ML estimates for known or invented materials (not calculations).

When tetragonal Al16Fe2Se5 (I4/mmm) is calculated with ML-r2SCAN, the reflectance at a wavelength of 650 nm is 51.0 %.
We ran ML-r2SCAN on tetragonal ordered ZnTe0.6Se0.4 (I-4m2) and found that its cV(298 K) is 0.276 kJ/(kg K).
We ran ML-r2SCAN+rVV10 on La8Pu3SiTe5 (R-3m) and found that its elastic constant C33 is 80 GPa.
When monoclinic CeSm3O6 (P2_1/m) is calculated with ML-r2SCAN, the conduction-band density-of-states effective mass is 0.99 m_0.